Estimated by a model fitted to DFT

Crystal & Theory & Remark & Separation work [J/m^2] \\
\hline
ZrRu(100)/Cu$_{2}$CdGeSe$_{4}$(103) interface & ML-r2SCAN+rVV10 & this method failed a lab check: work of separation & 3.17 \\
NiS(11$\bar{2}$0)/Pd(100) interface & ML-r2SCAN+rVV10 & - & 2.42 \\
Zr$_{3}$O(0001)/NdGa$_{2}$(0001) interface & ML-r2SCAN+rVV10 & - & 3.19 \\
P63/mmc C(0001) on P63/m Ti3Se4(10-10) & ML-r2SCAN+rVV10 & - & 0.85 \\